Machine-learning estimates, not calculations

Within ML-estimated HSE06 hybrid DFT, the Y_Ge–F_i complex in α-quartz germanium dioxide (P3_121) (remark: shallow levels aren't counted) is found to have an acceptor level (0/-) above Ev of 2.16 eV.
Within ML-predicted HSE06 hybrid DFT, the In_Si–Cr_i complex in beta-silicon carbide is found to have an Eb for p-type limit, EF = Ev (positive = bound) of 1.26 eV.
The Cl_N–Hf_Ga complex in hexagonal gallium nitride was studied in surrogate HSE06 hybrid DFT, where its Eb for neutral defects (positive = bound) equals 0.17 eV.
Within ML-predicted HSE06 hybrid DFT, the Lu_Hf–Sn_Hf complex in monoclinic hafnium oxide is found to have an Eb for (Lu_Hf-Sn_Hf)⁻ formed from Lu_Hf⁻ + Sn_Hf⁰ (positive = bound) of 0.06 eV.